Read every value below as a machine-learned estimate of what the stated method would give, not as a calculation or measurement. Some random noise has been added.

According to estimated HSE06 hybrid DFT, the binding energy (neutral pair from neutral constituents, energy released on pairing) for the hydrogen–copper complex (H$_{O}$–Cu$_{i}$) in cubic Sc$_2$O$_3$ equals 3.31 eV.
If estimated HSE06 hybrid DFT is used for an added Au atom on top of the layer with an added Ru atom on top of the layer as its nearest neighbour in ML MoTe2, the resulting neutral-pair binding energy is 1.4 eV.
Evaluating the segregation energy (negative when the best interface site is more stable than a site inside the semiconductor) for the Zn interstitial at the buried interface of W-covered Si(110) (remark: an idealized interface) with estimated r2SCAN meta-GGA gives -2.3 eV.
In this work, the pairing energy (isolated defects minus complex) for neutral defects for the Bi_O–Pd_i center in wurtzite ZnO at the estimated HSE06 hybrid DFT level is 1.9 eV.
The short answer is that the estimated r2SCAN+rVV10 relaxed separation work (lower of the values for leaving the impurity on the film or on the substrate) for a film of Cu(001) on Al-ended V2AlC(0001) with 7.0 Cr atoms per square nanometre at the interface (remark: this method has passed no lab check, and failed one on pairs that react) is about 2.97 J/m2.
For the pairing energy (neutral pair from neutral constituents, positive = bound) of the Nb-Pd pair (Nb_In–Pd_i) in cubic indium(III) oxide, estimated HSE06 hybrid DFT yields 0.6 eV.
